Substitutional Nb on the Zr site in La$_{4}$Zr$_{3}$O$_{12}$ (No. 1) (at the defect's most favorable μ limit) was studied in ML-r²SCAN with HSE06 band edges (remark: further charges may be stable), where its ΔE$_{f}$(q = -1) with the Fermi energy at the VBM equals 5.53 eV.